1L-WSSe (S side down) supported on graphite by ML-r2SCAN+rVV10 with HSE06 band edges (remark: this method failed a lab check) => n-SBH 0.49 eV
monolayer HfS2 on Ti(0001) by ML-r2SCAN+rVV10 with HSE06 band edges (remark: this method failed a lab check) => n-SBH 0.56 eV
1L-MoS2 supported on tantalum nitride (100) by ML-r2SCAN+rVV10 with HSE06 band edges (remark: this method failed a lab check) => n-SBH 0.38 eV
monolayer α-In2Se3 (tetrahedral In down) on Ir(111) by ML-r2SCAN+rVV10 with HSE06 band edges (remark: this method failed a lab check) => n-SBH 0.58 eV
1L-PtSe2 supported on rhenium(0001) by ML-r2SCAN+rVV10 with HSE06 band edges (remark: this method failed a lab check) => n-SBH 1.05 eV
1L-MoSSe (Se side down) supported on molybdenum(110) by ML-r2SCAN+rVV10 with HSE06 band edges (remark: this method failed a lab check) => n-SBH 0.88 eV
1L-ZrS2 supported on titanium carbide (100) by ML-r2SCAN+rVV10 with HSE06 band edges (remark: this method failed a lab check) => n-SBH 0.30 eV
1L-phosphorene supported on tantalum diselenide by ML-r2SCAN+rVV10 with HSE06 band edges (remark: this method failed a lab check) => n-SBH 1.33 eV